Machine-learning estimates, not calculations

ZnTe (#216), Ti replacing Zn complexed with a F interstitial; ML-HSE06; binding energy of the complex (> 0 is attractive) for Ti_Zn× + Fᵢ′ ⇌ (Ti_Zn-Fᵢ)′ 0.24 eV